These calculated values have been blurred a little, so none is exact.

For the VBO (InGaO₃ − Bi₂O₂Se) for the InGaO₃(0001) [P6₃/mmc]/Bi₂O₂Se(112) [I4/mmm] heterointerface, the approximate r2SCAN+rVV10 with HSE06 band edges value is -2.07 eV.
Question: For Cr₃Ru/a-Al₂O₃ (remark: a learned potential made the glass; doubtful), what is the hole injection barrier in approximate r2SCAN with HSE06 band edges? Answer: 3.79 eV.
Method: approximate DFT-HSE06; property: Ec − ε(2−/−); structure: a vacancy–boron defect pair (VGe–BSi) in zinc-blende Si₀.₅Ge₀.₅ (ordered mixed crystal) (remark: B_Si–v_Ge(-1) can rearrange into a lower defect; B_Si–v_Ge(-2) can rearrange into a lower defect); value: 0.60 eV.
The approximate DFT-r2SCAN Eb ((Ca_Hf-W_Hf) (q = +2) from Ca_Hf (q = 0) + W_Hf (q = +2), > 0 is attractive) for Ca on Hf's site next to W on Hf's site in monoclinic HfO2 (P21/c) (remark: the host may rearrange around Ca_Hf–W_Hf(+2); the host may rearrange around Ca_Hf(0)) is about -0.01 eV.
Approximate DFT-r2SCAN | crystalline NbZr/a-ZrO₂, with 7 O/nm² at the interface (remark: a learned potential made the glass) | unrelaxed work of adhesion | about 3.43 J/m^2
According to approximate r2SCAN+rVV10 with HSE06 band edges, the electron injection barrier for Cd(0001) on a CaO(001) substrate equals about 3.0 eV.
With approximate DFT-r2SCAN, the migration barrier height along [1 0 1] for W migration by the interstitial mechanism in ZrO2 (P21/c, monoclinic, charge +6) (remark: r2SCAN's barrier changed by -0.81 eV from the smaller supercell to the larger, so it may not be converged in the cell's size; The r2SCAN search in 96 sites also met a path whose top is at only about 2.0 eV) is 2.4 eV.
